Surrogate-model predictions

## monoclinic ZrO2 (P21/c), Ta on Zr's site next to interstitial Fe
surrogate HSE06 results
binding energy of the complex (positive means attraction) for Ta$_{Zr}^{+1}$ + Fe$_{i}^{+1}$ → (Ta$_{Zr}$-Fe$_{i}$)$^{+2}$: -0.15 eV